Y3Be3W3N11 in C2/m | ML-r2SCAN | static dielectric constant: 16.1
Ba2PbO4(110) deposited on HgCdTe2(100) [zincblende (110)] | ML-r2SCAN+rVV10 with HSE06 band edges | valence offset (film less substrate): -1.77 eV